| crystal | symmetry | theory | shear modulus [GPa] |
|---|---|---|---|
| Li4Ca4Si2S5 | R-3m, rhombohedral | ML-r2SCAN | 41.5 |